{"formula": "LaScO₃", "sg": "Pnma", "xc": "ML-GW (G₀W₀@r2SCAN)", "predicted Eg [eV]": 6.66}
{"formula": "SrPdO₃", "sg": "C222₁", "xc": "ML-HSE06", "predicted Eg [eV]": 2.49}
{"formula": "monoclinic Sr₂ScSbO₆", "xc": "ML-HSE06", "predicted Eg [eV]": 5.77}
{"formula": "CdZnS₂", "sg": "I4̄2d", "xc": "ML-G0W0 with spin-orbit coupling", "predicted Eg [eV]": 2.90}